Estimated by a model fitted to DFT

| Formula | Space group | Case | Theory | Migration barrier [eV] |
|---|---|---|---|---|
| SiC | F-43m, No. 216 | diffusion of interstitial Fe, 3C, q=+1 | ML-predicted HSE06 | 2.61 |